Estimated by a model fitted to DFT

compound, symmetry, system, theory, remark, (5+/4+) charge transition level above the VBM [eV]
rhombohedral LaAlO3, R-3c, N on O's site next to Zr on Al's site, ML-estimated HSE06, shallow levels aren't counted, 0.37